Estimates, from a fitted model

For each compound: ML-estimated band gap [electronvolts]; ML-estimated thermal conductivity [W/(m K)]; ML-estimated melting point [K]; ML-estimated high-frequency dielectric constant; ML-estimated Debye temperature Θ_D [K]
titanium iron oxide (Ti₀.₂Fe₁.₈O₃) (R-3, No. 148) | 2.0, 6.4, 1695, 6.3, 580
cesium neodymium manganese telluride (Cs₅Nd₃Mn₃Te₁₀) | 1.7, 0.68, 1293, 5.7, 130
Pr₆Na₄Si₂SO₁₄ | 4.4, 1.37, 1688, 3.56, 390
Na₂CdGe₁.₇Si₀.₃S₆ | 2.9, 1.07, 943, 4.44, 230
potassium lanthanum tin sulfide (KLaSnS₄) | 2.7, 1.07, 1209, 4.95, 200
strontium tin rhodium fluoride (SrSn₀.₉Rh₀.₁F₆) | 3.4, 1.65, 1032, 1.92, 260
silver aluminum scandium sulfide (AgAl₀.₄Sc₀.₆S₂) | 2.3, 0.64, 1328, 6.9, 260
ZnLi2PbSe4 | 1.4, 2.06, 1010, 6.4, 210
Ag3As0.57Sb0.43O4 | 1.5, 1.16, 1025, 4.60, 220
Mg₂As₁.₄₁P₀.₅₉O₇ | 6.0, 3.69, 1446, 2.79, 570
AsH9PtC3Br2 | 2.7, 1.70, 429, 3.31, 180
bismuth indium aluminum sulfide (BiIn₀.₀₈Al₁.₉₂S₄) | 2.0, 1.39, 1263, 6.2, 250
Ag6CdCl8 | 3.2, 0.356, 688, 3.69, 150
AgTaS₂O₇ | 3.6, 1.45, 963, 3.67, 310
barium chromium selenide (BaCr₂Se₄) | 1.1, 1.47, 1486, 8.1, 230
yttrium tantalum niobium oxide (YTa₀.₈Nb₀.₂O₄) | 4.6, 2.73, 2209, 4.39, 460
bismuth gadolinium magnesium oxide (Bi₀.₀₇₆Gd₀.₀₀₄MgO) | 4.9, 6.7, 2226, 3.47, 700
Ce₃SiAgS₇ | 2.3, 0.95, 1694, 5.8, 280
dysprosium silver cadmium arsenide (DyAgCdAs₂) | 0.60, 1.48, 1366, 13.6, 230
Li₃HN₀.₂O₀.₈ | 4.2, 3.51, 1003, 3.30, 770
H₂Ge₆O₁₃ (C2/m, No. 12) | 5.0, 6.9, 1216, 3.15, 500
Tb(LiO)3 | 5.9, 3.38, 1691, 3.43, 570
Ga2Co3LiO8 | 2.0, 5.4, 1650, 4.80, 520
SnO₁.₈Te₀.₂ | 2.3, 9.7, 1574, 4.50, 380